Crystal, Symmetry, Theory, Mean interband ε2 from 800 to 2500 nm
tetragonal Au4PdNi2, I4/mmm, ML-r2SCAN meta-GGA, 45.4
tetragonal GaCuSrGe2, I-4m2, ML-r2SCAN meta-GGA, 26.5
orthorhombic Au5TaSc6, Cmmm, ML-r2SCAN meta-GGA, 33.4
AgZnGe, Cmcm, ML-r2SCAN meta-GGA, 41.8